Formula; Theory; Remark; Result
ZnTe0.5S0.5/In0.0625Al0.9375As0.125P0.875 interface on a (001) GaAs substrate; ML-HSE06 + SOC; this method failed a lab check; Ev(ZnS0.5Te0.5) - Ev(In0.0625Al0.9375As0.125P0.875) 0.39 eV
Ga0.625In0.375As/Ga0.125In0.875As interface on a (001) GaAs substrate; ML-HSE06 + SOC; this method failed a lab check; Ev(In0.375Ga0.625As) - Ev(In0.875Ga0.125As) -0.15 eV
AlAs0.5625P0.4375/Al0.8125Ga0.1875As0.75Sb0.25 on GaAs(001); ML-HSE06 + SOC; this method failed a lab check; Ev(AlAs0.5625P0.4375) - Ev(Al0.8125Ga0.1875As0.75Sb0.25) -0.77 eV
MgS/Cd0.625Zn0.375S interface on a (110) GaAs substrate; ML-HSE06 + SOC; this method failed a lab check; Ev(MgS) - Ev(Zn0.375Cd0.625S) -1.00 eV
In0.5625Al0.1875Ga0.25As0.8125P0.1875/Al0.625In0.375As interface on a (001) GaAs substrate; ML-HSE06 + SOC; this method failed a lab check; Ev(In0.5625Al0.1875Ga0.25As0.8125P0.1875) - Ev(In0.375Al0.625As) 0.17 eV
In0.1875Al0.8125As0.5P0.5/Al0.8125Ga0.1875As0.5625P0.4375 interface on a (001) GaAs0.5625P0.4375 substrate; ML-HSE06 + SOC; this method failed a lab check; Ev(In0.1875Al0.8125As0.5P0.5) - Ev(Al0.8125Ga0.1875As0.5625P0.4375) 0.04 eV
Ga0.5In0.5As/In0.25Al0.625Ga0.125As interface on a (001) InP substrate; ML-HSE06 + SOC; this method failed a lab check; Ev(In0.5Ga0.5As) - Ev(In0.25Al0.625Ga0.125As) 0.25 eV
In0.4375Ga0.5625As/In0.125Al0.875As0.6875Sb0.3125 on InP(001); ML-HSE06 + SOC; this method failed a lab check; Ev(In0.4375Ga0.5625As) - Ev(In0.125Al0.875As0.6875Sb0.3125) 0.11 eV
Zn0.25Cd0.75Se/Hg0.5Cd0.3125Mg0.1875Se on In0.3125Al0.6875As0.875P0.125(001); ML-HSE06 + SOC; this method failed a lab check; Ev(Zn0.25Cd0.75Se) - Ev(Hg0.5Cd0.3125Mg0.1875Se) -0.19 eV
In0.25Al0.1875Ga0.5625As/Ga0.5625In0.4375P interface on a (001) InP substrate; ML-HSE06 + SOC; this method failed a lab check; Ev(In0.25Al0.1875Ga0.5625As) - Ev(In0.4375Ga0.5625P) 0.21 eV
Ga0.375In0.625As/In0.625Al0.375As0.8125Sb0.1875 interface on a (001) InP substrate; ML-HSE06 + SOC; this method failed a lab check; Ev(In0.625Ga0.375As) - Ev(In0.625Al0.375As0.8125Sb0.1875) -0.10 eV
Al0.875Ga0.125As0.6875P0.3125/AlSb0.875As0.125 interface on a (001) In0.25Al0.75As substrate; ML-HSE06 + SOC; this method failed a lab check; Ev(Al0.875Ga0.125As0.6875P0.3125) - Ev(AlAs0.125Sb0.875) -0.98 eV
Al0.4375In0.5625As/AlSb interface on a (110) GaAs substrate; ML-HSE06 + SOC; this method failed a lab check; Ev(In0.5625Al0.4375As) - Ev(AlSb) -0.76 eV
In0.8125Al0.1875As0.5P0.5/GaAs interface on a (001) In0.8125Al0.1875P substrate; ML-HSE06 + SOC; this method failed a lab check; Ev(In0.8125Al0.1875As0.5P0.5) - Ev(GaAs) -0.34 eV
AlP/GaP0.25As0.75 interface on a (110) GaP substrate; ML-HSE06 + SOC; this method failed a lab check; Ev(AlP) - Ev(GaAs0.75P0.25) -1.21 eV
InP0.5As0.5/Al0.875In0.125As interface on a (001) InAs substrate; ML-HSE06 + SOC; this method failed a lab check; Ev(InAs0.5P0.5) - Ev(In0.125Al0.875As) 0.02 eV
CdSe0.6875S0.3125/Ga0.375Al0.625Sb interface on a (110) GaSb substrate; ML-HSE06 + SOC; this method failed a lab check; Ev(CdS0.3125Se0.6875) - Ev(Al0.625Ga0.375Sb) -1.45 eV
Ga0.5625In0.4375As/Ga0.875In0.125As interface on a (001) InP substrate; ML-HSE06 + SOC; this method failed a lab check; Ev(In0.4375Ga0.5625As) - Ev(In0.125Ga0.875As) -0.12 eV
InSb0.5As0.5/Al0.25Ga0.75As0.375Sb0.625 interface on a (001) InP substrate; ML-HSE06 + SOC; this method failed a lab check; Ev(InAs0.5Sb0.5) - Ev(Al0.25Ga0.75As0.375Sb0.625) 0.31 eV
Al0.3125In0.6875As/InP interface on a (110) GaAs substrate; ML-HSE06 + SOC; this method failed a lab check; Ev(In0.6875Al0.3125As) - Ev(InP) 0.38 eV
GaSb/Hg0.6875Zn0.3125S0.0625Se0.5625Te0.375 interface on a (001) In0.5Al0.5As substrate; ML-HSE06 + SOC; this method failed a lab check; Ev(GaSb) - Ev(Hg0.6875Zn0.3125S0.0625Se0.5625Te0.375) 0.64 eV
Ga0.0625In0.9375P/Zn0.375Cd0.3125Mg0.3125Se interface on a (001) InP substrate; ML-HSE06 + SOC; this method failed a lab check; Ev(In0.9375Ga0.0625P) - Ev(Zn0.375Cd0.3125Mg0.3125Se) 0.64 eV
Al0.0625In0.9375P/GaP0.6875As0.3125 interface on a (110) GaP substrate; ML-HSE06 + SOC; this method failed a lab check; Ev(In0.9375Al0.0625P) - Ev(GaAs0.3125P0.6875) 0.21 eV
In0.0625Al0.625Ga0.3125N/GaN interface on a (10−10) Mg0.1875Zn0.8125O substrate; ML-HSE06 + SOC; this method failed a lab check; Ev(In0.0625Al0.625Ga0.3125N) - Ev(GaN) -0.34 eV
Ga0.6875Al0.3125As/Al0.125Ga0.875As0.5625P0.4375 interface on a (001) GaAs substrate; ML-HSE06 + SOC; this method failed a lab check; Ev(Al0.3125Ga0.6875As) - Ev(Al0.125Ga0.875As0.5625P0.4375) 0.02 eV
Ga0.8125Al0.1875As/In0.0625Ga0.9375P0.875Sb0.125 interface on a (110) GaAs substrate; ML-HSE06 + SOC; this method failed a lab check; Ev(Al0.1875Ga0.8125As) - Ev(In0.0625Ga0.9375P0.875Sb0.125) 0.00 eV
Al0.6875Ga0.3125As0.375P0.625/Zn0.5625Mg0.4375S0.625Se0.375 interface on a (001) ZnSe substrate; ML-HSE06 + SOC; this method failed a lab check; Ev(Al0.6875Ga0.3125As0.375P0.625) - Ev(Zn0.5625Mg0.4375S0.625Se0.375) 1.16 eV
GaSb0.3125As0.6875/AlSb0.125As0.875 interface on a (001) InP substrate; ML-HSE06 + SOC; this method failed a lab check; Ev(GaAs0.6875Sb0.3125) - Ev(AlAs0.875Sb0.125) 0.62 eV
In0.4375Ga0.5625As0.5625P0.4375/In0.5Al0.5As0.8125P0.1875 interface on a (001) GaAs substrate; ML-HSE06 + SOC; this method failed a lab check; Ev(In0.4375Ga0.5625As0.5625P0.4375) - Ev(In0.5Al0.5As0.8125P0.1875) 0.10 eV
GaSb0.25As0.75/In0.75Ga0.25As0.75P0.25 interface on a (001) GaAs substrate; ML-HSE06 + SOC; this method failed a lab check; Ev(GaAs0.75Sb0.25) - Ev(In0.75Ga0.25As0.75P0.25) 0.25 eV
Ge0.8125Si0.1875/Al0.5625In0.4375As interface on a (110) GaAs substrate; ML-HSE06 + SOC; this method failed a lab check; Ev(Si0.1875Ge0.8125) - Ev(In0.4375Al0.5625As) 0.58 eV
Mg0.625Cd0.375Te/Cd0.625Zn0.375Te interface on a (001) ZnTe substrate; ML-HSE06 + SOC; this method failed a lab check; Ev(Cd0.375Mg0.625Te) - Ev(Zn0.375Cd0.625Te) -0.41 eV